Machine-learning estimates, not calculations

| Compound | Space group | System | Method | Migration barrier [eV] |
|---|---|---|---|---|
| SiC (carborundum) | F-43m | V_Si-mediated Ca_Si diffusion, 3C, net charge 0 | ML-estimated HSE | 5.7 |
| GaAs (gallium monoarsenide) | F-43m | Pd hopping between interstitial positions, zinc-blende, net charge 0 | ML-estimated r²SCAN | 0.29 |
| ZrO₂ (zirconium(IV) oxide) | P2₁/c | Mn hopping between interstitial positions, monoclinic, net charge +4 | ML-predicted r²SCAN | 2.49 |
| ZnTe (zinc telluride) | F-43m | Al hopping between interstitial positions, zinc-blende, net charge 0 | ML-r²SCAN | 1.02 |
| Y₃Al₅O₁₂ (yttrium aluminium garnet) | Ia-3d | Hf hopping between interstitial positions, garnet, net charge 0 | surrogate HSE | 1.21 |
| In₂O₃ (diindium trioxide) | Ia-3 | C hopping between interstitial positions, bixbyite, net charge +4 | ML-estimated r²SCAN | 1.77 |
| MgO (magnesium monoxide) | Fm-3m | Mn hopping between interstitial positions, rock-salt, net charge 0 | estimated r²SCAN | 0.39 |
| C | Fd-3m | Cr migration by the vacancy mechanism, diamond-cubic, on C's site, paired with a vacancy of C, charge +1 | ML-predicted r²SCAN | 8.5 |
| SnO₂ (tin(IV) oxide) | P4₂/mnm | Mo hopping between interstitial positions, rutile, net charge +4 | surrogate HSE | 1.48 |
| HfO₂ (hafnium(IV) oxide) | Pca2₁ | Ni hopping between interstitial positions, polar orthorhombic, singly positive | surrogate HSE | 1.82 |
| La₂O₃ (lanthanum sesquioxide) | P-3m1 | V_O-mediated S_O diffusion, hexagonal, doubly negative | estimated r²SCAN | 2.83 |
| Si₂N₂O (disilicon dinitride oxide) | Cmc2₁ | Pd hopping between interstitial positions, orthorhombic, doubly positive | surrogate r²SCAN | 0.67 |